{"compound": "LaS(100) [Fm-3m] on MoS2(0001) [R3m]", "method": "ML-r2SCAN+rVV10 with HSE06 band edges", "remark": "this method failed a lab check", "p-type SBH [eV]": 0.99}
{"compound": "Ca2NiPt4Si3", "space_group": "P-4m2", "method": "ML-DFT-r2SCAN", "estimated band gap including spin-orbit coupling [eV]": 0.00}